Machine-learning estimates, not calculations

formula & method & remark & result \\
\hline
Im-3m Li(110) on Pm-3m Ti3InN(110) & ML-r²SCAN+rVV10 & - & work of separation per unit area 2.14 J/m2 \\
Hf (0001) deposited on Zr-ended orthorhombic perovskite-structured CaZrO$_{3}$ (010) & ML-r²SCAN+rVV10 & this method failed a lab check: a work of adhesion's change between two substrates & interface separation energy 2.18 J/m2 \\
Zr (0001) covered by SrRuO$_{3}$ (010) & ML-r²SCAN+rVV10 & - & work of separation per unit area 5.91 J/m2 \\
Pm-3m Ba3SnO(110) on C2/c SrGa4O7(001) & ML-r²SCAN+rVV10 & this method failed a lab check: work of separation & work of separation per unit area 1.22 J/m2 \\